Machine-learning estimates, not calculations

compound & functional & work of separation [J/m²] \\
\hline
cubic LaSb(100) on top of α-Pt2Si(100) & ML-estimated r²SCAN+rVV10 & 1.9 \\
orthorhombic Sc2Se3(001) on top of rhombohedral RbIO3(11-20) & ML-estimated r²SCAN+rVV10 & 0.7 \\